A fitted model's guesses for real and hypothetical materials (not first-principles results):

formula	functional	remark	interfacial work of separation [J/m²]
Sn(100) bonded to CaF2(111)	ML-r2SCAN+rVV10	this method failed a lab check	0.28
Pt(001) bonded to HfN(001)	ML-r2SCAN+rVV10	this method failed a lab check	4.62
Ga(010) on NbC(001) (rock salt structure)	ML-r2SCAN+rVV10	this method failed a lab check	1.56
K(110) bonded to TiSi-terminated Ti5Si3(0001)	ML-r2SCAN+rVV10	this method failed a lab check	0.91
La(111) bonded to WC-terminated W2C(110)	ML-r2SCAN+rVV10	this method failed a lab check	3.54
Cr(110) bonded to Si-terminated Ti3SiC2(0001)	ML-r2SCAN+rVV10	this method failed a lab check	4.18
Bi(0001) bonded to β-silicon nitride-structured Si3N4(0001)	ML-r2SCAN+rVV10	this method failed a lab check	0.41
Na(110) bonded to Li2O(110)	ML-r2SCAN+rVV10	this method failed a lab check	0.47
Mg(0001) bonded to Ni2Si(210)	ML-r2SCAN+rVV10	this method failed a lab check	2.41
Ni(001) bonded to W2C(111)	ML-r2SCAN+rVV10	this method failed a lab check	4.21
Na(110) bonded to brookite-structured TiO2(110)	ML-r2SCAN+rVV10	this method failed a lab check	1.36
K(110) bonded to LiTaO3(10−10)	ML-r2SCAN+rVV10	this method failed a lab check	0.63
Pt(111) bonded to Ta-terminated ε-TaN-structured TaN(0001)	ML-r2SCAN+rVV10	this method failed a lab check	6.32
CuAu(101) bonded to V-terminated V2AlC(0001)	ML-r2SCAN+rVV10	this method failed a lab check	4.14
Re(0001) bonded to CaF2(111)	ML-r2SCAN+rVV10	this method failed a lab check	0.53
Pb(111) bonded to NiSi2(110)	ML-r2SCAN+rVV10	this method failed a lab check	1.15
Au(111) bonded to BaSO4(001)	ML-r2SCAN+rVV10	this method failed a lab check	0.42
Ga(010) bonded to AlF3(10−10)	ML-r2SCAN+rVV10	this method failed a lab check	0.20
K(110) bonded to WSi-terminated W5Si3(110)	ML-r2SCAN+rVV10	this method failed a lab check	1.24
Ni(111) on Ta2O5(110) (B-type pentoxide structure)	ML-r2SCAN+rVV10	this method failed a lab check	1.39
Ir(001) bonded to La2SiO5(−101)	ML-r2SCAN+rVV10	this method failed a lab check	1.43
Ag(001) bonded to NaCl(110)	ML-r2SCAN+rVV10	this method failed a lab check	0.46
Pt(001) on YAlO3(010) (orthorhombic perovskite structure)	ML-r2SCAN+rVV10	this method failed a lab check	2.03
Tl(0001) on LaPO4(010) (monazite structure)	ML-r2SCAN+rVV10	this method failed a lab check	0.36
Ca(001) bonded to PdCoO2(01−12)	ML-r2SCAN+rVV10	this method failed a lab check	3.09
Tl(0001) bonded to YTaO4(010)	ML-r2SCAN+rVV10	this method failed a lab check	0.38
Mg(0001) on Ta2B(101) (CuAl2 structure)	ML-r2SCAN+rVV10	this method failed a lab check	2.69
Ba(110) on Pt-ended PtCoO2(0001) (delafossite structure)	ML-r2SCAN+rVV10	this method failed a lab check	3.57
K(110) bonded to YF3(010)	ML-r2SCAN+rVV10	this method failed a lab check	0.24
Al3Sc(111) bonded to ZrO2-terminated BaZrO3(001)	ML-r2SCAN+rVV10	this method failed a lab check	1.13
Sr(111) bonded to AlPO4(10−12)	ML-r2SCAN+rVV10	this method failed a lab check	1.14
Li(110) bonded to Pd2Si(11−21)	ML-r2SCAN+rVV10	this method failed a lab check	2.33